Properties predicted by machine learning for materials that may not exist (not simulated directly)

When the point defect Al_S in olivine-type magnesium thioaluminate is calculated with ML-DD-RSH-CAM (remark: further charges may be stable), the transition level ε(0/-1) measured from the VBM is 3.66 eV.
We ran ML-r2SCAN meta-GGA on Ca₃Ni₄VS₈O₃₂ in No. 12 and found that its effective hole mass is 29.2 mₑ.
When CuCa₂O₂Br₂ in No. 2 is calculated with ML-r2SCAN+rVV10, the bulk elastic modulus is 41.8 GPa.
When SnS monolayer supported on Ir (111) is calculated with ML-r2SCAN+rVV10 with HSE06 band edges (remark: this method failed a lab check), the n-type Schottky barrier height is 0.96 eV.
When the point defect Al_Si in HgCu₂SiTe₃S in No. 8 is calculated with ML-r2SCAN+rVV10 with HSE06 band edges (remark: further charges may be stable), the transition level ε(0/-1) measured from the VBM is 0.01 eV.
We ran ML-r2SCAN meta-GGA on HgZr4O9 in C2/m and found that its average lattice thermal conductivity κ_L at 300 K without isotope scattering (Boltzmann transport equation, r2SCAN) is 3.6 W/(m·K).
We ran ML-r2SCAN+rVV10 on Y₄K₃CsCl₁₆ in No. 13 and found that its effective hole mass is 7.2 mₑ.
We ran ML-r2SCAN+U+rVV10 on the (100) NiMg₁₅O₁₆ surface in No. 123 and found that its ionisation energy is 5.04 eV.